Values estimated by a neural network (not first-principles results):

Compound; Symmetry; Case; Functional; Remark; Result
a-Si0.86Y0.14O1.93; -; -; ML-HSE06; a learned potential made the glass; predicted E_g including tail states 6.06 eV
tetragonal calcium peroxide (CaO2); I4/mcm; (001) facet; ML-r²SCAN; -; IP 5.58 eV
Fd-3m ZnRh2O4(100) on P63mc AlN(11-20); -; -; ML-r²SCAN+rVV10; this method failed a lab check; interfacial work of separation 3.22 J/m2
SrSnO3/BaHf0.5Ti0.5O3, strained to SrTiO3 (001); -; -; an ML model of a dielectric-dependent hybrid with spin–orbit coupling; this method failed a lab check; valence band lineup (first layer measured from the second layer) -0.63 eV